Estimated by a model fitted to DFT

The nearest-neighbour pair of a single P atom replacing Si and Sr substituting for Si in alpha-quartz SiO2 was studied in surrogate HSE06, where its fixed-charge binding energy for P_Si(+1) + Sr_Si(0) → P_Si–Sr_Si(+1) equals 1.19 eV.
The Lu_Al-Sc_Al complex in α-Al2O3 was studied in estimated HSE06, where its binding energy (positive if they attract) (between neutral defects) equals 0.09 eV.
Within estimated HSE06, Ag on Hf's site next to interstitial N in m-HfO2 is found to have a binding energy (attraction positive) for Ag_Hf(-1) + N_i(+2) → Ag_Hf–N_i(+1) of 2.02 eV.
A complex of Sn at a site normally held by Ge and a single Si vacancy at nearest-neighbour separation in SiGe, ordered as zinc blende (the real alloy is random) was studied in ML-predicted HSE06, where its binding energy (Fermi level at mid-gap) equals 0.71 eV.
Mo on Zn's site next to interstitial F in wurtzite ZnO was studied in ML-HSE06, where its charge-neutral pair binding energy equals 2.74 eV.
Within ML-HSE06, Li substituting for Al and substitutional Fe on the Al site on neighbouring sites in wurtzite AlN is found to have a complex binding energy with E_F at the valence band's top of 0.01 eV.
A vacant O site beside substitutional Ta on the Al sublattice in rhombohedral LaAlO3 (space group R-3c) was studied in surrogate HSE06, where its energy lowering upon pairing, Ta_Al(+2) + v_O(+2) → Ta_Al–v_O(+4) equals -0.56 eV.
A complex of a single P atom replacing Mg and the Li_i defect at nearest-neighbour separation in rock-salt MgO was studied in ML-estimated HSE06, where its binding energy (Fermi level at mid-gap) equals 0.06 eV.
Within estimated HSE06, Be substituting for W with the W vacancy as its nearest neighbour in bulk 2H-WS2 is found to have a charge-conserving binding energy for Be_W(0) + v_W(0) → Be_W–v_W(0) of 1.6 eV.
Substitutional Zn on the Ga site and a single Ba atom replacing In side by side in InGaZnO4 (space group P2/m) (an ordered alloy) was studied in ML-estimated HSE06, where its binding energy, neutral complex from neutral partners equals 0.38 eV.
A single Ti atom replacing B as a nearest neighbour of S substituting for N in cubic BN was studied in ML-predicted HSE06, where its defect-pair binding energy for S_N(+1) + Ti_B(0) → S_N–Ti_B(+1) equals 0.12 eV.
Ga on the C sublattice as a nearest neighbour of Ga substituting for Si in 4H-SiC was studied in ML-predicted HSE06, where its binding energy for all-neutral constituents equals 1.41 eV.
Within ML-HSE06, Cd on the Ga site next to a N_i interstitial in hexagonal GaN is found to have a binding energy (positive if they attract) (Cd_Ga(0) + N_i(+1) → Cd_Ga–N_i(+1)) of 1.33 eV.
Sn on In's site next to W on In's site in zinc-blende InP (space group F-43m) was studied in ML-HSE06, where its binding energy associated with Sn_In(+1) + W_In(0) → Sn_In–W_In(+1) equals 0.03 eV.
C in place of one O atom paired with substitutional Sb on the Zr sublattice in Hf0.5Zr0.5O2 in hafnia's polar orthorhombic form, with Hf and Zr in alternate (001) planes was studied in estimated HSE06, where its neutral complex dissociation energy equals 2.54 eV.
Within ML-predicted HSE06, one Li atom in an interstitial position adjacent to Cd at a site normally held by Si in orthorhombic Si2N2O is found to have a reaction energy gain for Cd_Si(-2) + Li_i(+1) → Cd_Si–Li_i(-1) of 2.14 eV.
Within ML-estimated HSE06, the I_O-Si_Zr pair in monoclinic ZrO2 (space group P21/c) is found to have a complex binding energy for total charge +1 of 1.62 eV.
The nearest-neighbour configuration of a vacant O site and C on the O sublattice in fluorite CeO2 was studied in ML-estimated HSE06, where its defect-pair binding energy for C_O(+4) + v_O(+2) → C_O–v_O(+6) equals -0.31 eV.
A nearest-neighbor pair of a V_Cu vacancy and substitutional Hf on the Cu sublattice in cuprite Cu2O was studied in ML-predicted HSE06, where its binding energy (positive if they attract) (Hf_Cu(+1) + v_Cu(-1) → Hf_Cu–v_Cu(0)) equals 0.96 eV.
Within ML-HSE06, a nearest-neighbor pair of interstitial K and interstitial H in C (space group Fd-3m) is found to have a pair binding energy at total charge 0 of 2.03 eV.
Substitutional C on the F sublattice next to P on the Ca site in fluorite CaF2 was studied in surrogate HSE06, where its reaction energy gain for C_F(-2) + P_Ca(-3) → C_F–P_Ca(-5) equals 0 eV.
A nearest-neighbor pair of a P_S substitution and Ga substituting for S in 2H-MoS2 was studied in ML-predicted HSE06, where its fixed-charge binding energy for Ga_S(+1) + P_S(-1) → Ga_S–P_S(0) equals 0.92 eV.
The nearest-neighbour configuration of Fe occupying one Ga site and a vacancy on the Ga sublattice in ZB GaAs was studied in ML-predicted HSE06, where its binding energy of the complex formed via Fe_Ga(0) + v_Ga(0) → Fe_Ga–v_Ga(0) equals 0.26 eV.
The B_In substitutional defect in the first coordination shell of Sn substituting for In in bixbyite In2O3 (space group Ia-3) was studied in surrogate HSE06, where its neutral-state association energy equals 0.07 eV.